ML estimates for known or invented materials.

amorphous silicon aluminum calcium oxynitride (Al/(Si+Al+Ca) = 0.2, Ca/(Si+Al+Ca) = 0.05, N/(N+O) = 0.36) by ML-r2SCAN with HSE06's shift (remark: a learned potential made the glass; this method failed a lab check) => refractive index at 633 nm 1.72
amorphous In50As27La12W11 oxide by ML-r2SCAN with HSE06's shift (remark: a learned potential made the glass; this method failed a lab check) => refractive index at 633 nm 1.98
amorphous Ga0.32In0.3Zn0.27Hf0.11O1.42 by ML-r2SCAN with HSE06's shift (remark: a learned potential made the glass; this method failed a lab check) => refractive index at 633 nm 2.01
amorphous Zn0.68In0.2Ga0.12Ox by ML-r2SCAN with HSE06's shift (remark: a learned potential made the glass; this method failed a lab check) => refractive index at 633 nm 2.08
amorphous La0.33Al0.3Zr0.28Nb0.09O1.73 by ML-r2SCAN with HSE06's shift (remark: a learned potential made the glass; this method failed a lab check) => refractive index at 633 nm 2.01
amorphous Si-C-N (29 at.% C and 26 at.% N, balance Si, 2.852 g/cc) by ML-r2SCAN with HSE06's shift (remark: a learned potential made the glass; this method failed a lab check) => refractive index at 633 nm 2.57
amorphous aluminum calcium silicon oxynitride (Ca/(Al+Ca+Si) = 0.34, Si/(Al+Ca+Si) = 0.32, N/(N+O) = 0.55) by ML-r2SCAN with HSE06's shift (remark: a learned potential made the glass; this method failed a lab check) => refractive index at 633 nm 1.90
amorphous In58Ga25Al17 oxide by ML-r2SCAN with HSE06's shift (remark: a learned potential made the glass; this method failed a lab check) => refractive index at 633 nm 1.99
amorphous Sn67Ga21In12 oxide by ML-r2SCAN with HSE06's shift (remark: a learned potential made the glass; this method failed a lab check) => refractive index at 633 nm 2.06
amorphous Sn0.54Zr0.29Ga0.17O1.92 by ML-r2SCAN with HSE06's shift (remark: a learned potential made the glass; this method failed a lab check) => refractive index at 633 nm 2.06
amorphous Bi0.53Ta0.47O1.97 by ML-r2SCAN with HSE06's shift (remark: a learned potential made the glass; this method failed a lab check) => refractive index at 633 nm 2.27
amorphous Sn0.64Hf0.24Ga0.12O1.94 by ML-r2SCAN with HSE06's shift (remark: a learned potential made the glass; this method failed a lab check) => refractive index at 633 nm 2.04
amorphous aluminum hafnium zirconium oxynitride (Hf/(Al+Hf+Zr) = 0.33, Zr/(Al+Hf+Zr) = 0.28, N/(N+O) = 0.23) by ML-r2SCAN with HSE06's shift (remark: a learned potential made the glass; this method failed a lab check) => refractive index at 633 nm 2.15
amorphous Zr0.47Sn0.26Hf0.27O2 by ML-r2SCAN with HSE06's shift (remark: a learned potential made the glass; this method failed a lab check) => refractive index at 633 nm 2.11
amorphous Sr0.38Zr0.26Ti0.21Si0.15O1.62 by ML-r2SCAN with HSE06's shift (remark: a learned potential made the glass; this method failed a lab check) => refractive index at 633 nm 1.91
amorphous silicon magnesium oxynitride (Mg/(Si+Mg) = 0.21, N/(N+O) = 0.48) by ML-r2SCAN with HSE06's shift (remark: a learned potential made the glass; this method failed a lab check) => refractive index at 633 nm 1.78